Estimated by a model fitted to DFT

Calculations on migration of the S_C–V_C pair in rock salt titanium carbide with ML-estimated DFT-r2SCAN yield a migration barrier of 4.17 eV. Calculations on vanadium (V, which isn't a vacancy) on C's site next to interstitial Na in 4H-SiC (space group P63mc) with surrogate DFT-HSE06 (remark: shallow levels aren't counted) yield a transition level above valence band (+2/+1) of 1.44 eV. With estimated DFT-HSE06, we obtain for the P-Mg pair (PAl–MgAl) in wurtzite aluminum nitride (space group No. 186) a binding energy (positive if they attract) (Mg_Al(-1) + P_Al(-2) → Mg_Al–P_Al(-3)) of -0.63 eV. Calculations on the O-Fe pair (Oᵢ–Fe_Si) in HfSiO₄ (hafnium silicate) (space group No. 141) with ML-predicted DFT-HSE06 yield a binding energy (positive if they attract) (Fe_Si(-1) + O_i(-2) → Fe_Si–O_i(-3)) of -0.25 eV. With surrogate DFT-HSE06, we obtain for the W-Te pair (WGa–TeN) in wurtzite gallium nitride (space group No. 186) (remark: shallow levels aren't counted) a transition level above valence band (+4/+3) of 0.67 eV. Calculations on the Na-vacancy pair (Naᵢ–V_Al) in alpha-alumina with ML-estimated DFT-HSE06 yield a binding energy (positive if they attract) (v_Al(-3) + Na_i(+1) → v_Al–Na_i(-2)) of 2.83 eV. Calculations on Ba migration by the vacancy mechanism in SnO2 (space group P42/mnm) (rutile, on Sn's site, paired with a vacancy of Sn, charge -6) with ML-predicted DFT-r2SCAN yield a migration barrier of 2.9 eV. Calculations on the Be-Si pair (Beᵢ–Si_Ga) in zinc blende gallium arsenide (space group No. 216) with ML-DFT-HSE06 yield a binding energy (positive if they attract) (between neutral defects) of 0.4 eV. With ML-DFT-HSE06, we obtain for the H-Co pair (Hᵢ–Coᵢ) in beta-gallium oxide (space group No. 12) a binding energy (positive if they attract) (Co_i(+2) + H_i(+1) → Co_i–H_i(+3)) of -0.69 eV. With ML-estimated DFT-HSE06, we obtain for the Y-As pair (YHf–AsO) in monoclinic hafnium oxide (space group No. 14) (remark: shallow levels aren't counted) a transition level below conduction band (0/-2) of 2.95 eV. With ML-estimated DFT-HSE06, we obtain for the vacancy-Te pair (VO–TeN) in Si₂N₂O (disilicon dinitride oxide) (space group No. 36) (remark: shallow levels aren't counted) a transition level above valence band (+3/+2) of 0.6 eV. With ML-estimated DFT-HSE06, we obtain for the N-In pair (NO–InZr) in monoclinic zirconia (space group No. 14) a binding energy (positive if they attract) (In_Zr(-1) + N_O(+5) → In_Zr–N_O(+4)) of 1.61 eV.